Estimates, from a fitted model

Columns: ML-estimated band gap energy [electron volts]; ML-estimated volume per atom [Å^3]; ML-estimated Debye temperature [K]; ML-estimated formation enthalpy [eV atom⁻¹]
Fe$_{1.9}$Sn$_{0.1}$O$_3$ | 2.17, 10.3, 567, -1.7
Nd$_6$Pr$_2$Zn$_3$I$_2$O$_{14}$ | 3.78, 16.7, 319, -3.1
KAgP$_{1.92}$As$_{0.08}$O$_6$ | 4.19, 14.6, 315, -2.2
Pr3Si2O8Cl | 5.91, 14.3, 418, -3.5
SNi(CN)$_4$ | 3.79, 17.9, 237, 0.34
Ga$_2$GeSe | 1.17, 24, 294, -0.37
Ca$_2$CuO$_8$P$_2$ | 3.25, 13.0, 434, -2.8
Er3Mg0.5SiS6.8Se0.2 | 2.68, 21, 300, -1.9
Ca$_{2.26}$Dy$_{1.74}$Bi$_3$ | 0.18, 30, 186, -1.0
Ta0.03Mo0.97Se2 | 1.45, 20, 251, -0.80
ScCuZn$_{0.0125}$Ca$_{0.0375}$O$_2$ | 3.96, 12.9, 453, -2.7
Li3B12H12Br (R-3m) | 6.03, 9.9, 449, -0.40
Ni$_{0.5}$Fe$_{0.5}$O | 2.46, 10.0, 481, -1.4
InSb$_{0.86}$As$_{0.14}$ | 0.13, 33, 210, -0.16
Cs$_5$Bi$_{0.9}$Sn$_{0.1}$P$_4$Se$_{12}$ | 1.81, 34, 127, -0.75
Mn$_{0.49}$Fe$_{0.51}$CO$_3$ | 3.58, 10.1, 499, -1.7
FeI$_3$ | 2.65, 36, 120, -0.30
Bi$_{2.92}$Sb$_{0.08}$Se$_4$ | 0.44, 29, 164, -0.29
Cu2GeSe2.25S0.75 | 1.12, 21, 260, -0.31
Cd$_2$CoN$_2$ | 0.78, 13.6, 286, 0.09
Ti$_{1.99}$Al$_{0.01}$O$_3$ | 0.23, 10.5, 671, -3.2
Si$_{0.2}$P$_{0.8}$ | 1.12, 18.4, 405, -0.17
K$_3$Co(AsS$_4$)$_2$ | 1.75, 26, 211, -0.70
GaAs0.78Sb0.22 | 0.94, 24, 320, -0.35
NdMnAsTe | 0.61, 26, 219, -1.2
Sr3Ga6PbSe13 | 2.36, 27, 211, -1.1
SrSi$_2$SnO$_6$ | 4.31, 14.0, 399, -2.9
N$_2$H$_{7.25}$F$_{0.75}$PdCl$_4$ | 2.40, 13.0, 250, -0.68
Rb$_{0.2}$Cs$_{1.8}$SnCl$_6$ | 4.64, 31, 131, -1.8
Mg$_{0.2}$Cd$_{0.8}$Ag$_4$Ge$_2$S$_7$ | 2.04, 22, 219, -0.41
Fe2.556Zn0.284O4 | 2.01, 10.4, 548, -1.7
SrTi$_{0.16}$V$_{0.84}$O$_3$ | 0.83, 11.7, 526, -3.0